In(001) (I4/mmm) deposited on MgSb2O6(001) (P42/mnm) / ML-r2SCAN+rVV10 with HSE06 band edges (remark: this method failed a lab check) / n-SBH 0.37 eV